Estimates from a network trained on simulations for real and hypothetical materials (not first-principles results).

When Cs2IrBr6 (Fm-3m) is calculated with ML-r2SCAN+rVV10, the bulk modulus is 17 GPa. We ran ML-r²SCAN on Mg3Ni4Sn13Mo (F-43m) and found that its ΔEf with SOC is -0.03 eV atom⁻¹. When rhombohedral Rh₂Pd₂GaAl₂La (R3̄m) is calculated with ML-r²SCAN, the r.m.s. Fermi speed is 5.35 ×10⁵ m/s. When Ta4CAs2 (I4/m) is calculated with ML-r²SCAN, the αs (opaque sample) is 45.2 %.